Estimated by a model fitted to DFT

4H-SiC (P63mc), O on C's site next to interstitial Cr by ML-predicted HSE06 (remark: shallow levels aren't counted) => transition level below conduction band (+1/0) 0.74 eV
alpha-Al2O3 (R-3c), vacancy of O next to interstitial Cu by ML-estimated HSE06 (remark: shallow levels aren't counted) => transition level above valence band (+3/+2) 2.77 eV
ordered Hf0.5Zr0.5O2 (Pc, No. 7), pair made of a Ga dopant on a Hf site and Cu in an interstitial position, an ordered alloy by ML-HSE06 (remark: shallow levels aren't counted) => transition level above valence band (+2/+1) 0.76 eV
polar orthorhombic hafnium(IV) oxide, diffusion of O-site As via O vacancies, 1- charge state by estimated r2SCAN => migration barrier 3.02 eV
α-quartz SiO2 (P3221), vacancy of Si next to interstitial K by ML-predicted HSE06 (remark: shallow levels aren't counted) => transition level above valence band (0/-1) 3.03 eV
wurtzite GaN (P63mc), Mn on Ga's site next to Na on Ga's site by surrogate HSE06 => binding energy (positive if they attract) (between neutral defects) 1.83 eV
diamond (carbon), pair made of N at a substitutional site and Cu in an interstitial position by ML-estimated HSE06 => binding energy (positive if they attract) (Fermi level at mid-gap) 1.52 eV